Predictions of a model fitted to DFT for possibly hypothetical materials (not first-principles results):

formula, space group, method, predicted electronic band gap [eV]
Ca4Bi2S, I4/mmm, ML-HSE06, 1.18